Surrogate-model predictions

{"compound": "NbGa₃(101) on cubic ZnS(100)", "method": "estimated r2SCAN+rVV10", "remark": "this method failed a lab check: work of separation", "ideal work of separation (W_sep) [J m⁻²]": 1.2}